Machine-learning estimates for materials that may not exist (not calculations).

ML-r2SCAN+rVV10 shifted to the HSE06 gap predicts that ZnSrBaP2 (space group Cmc21, no. 36) has an onset of direct absorption at 10 per μm of 2.36 eV. ML-r2SCAN+U shifted to the HSE06 gap gives V$_{7}$NiMo$_{6}$As$_{3}$O$_{37}$ (space group P$\bar{1}$) an onset of direct absorption at 10 per μm of 2.56 eV.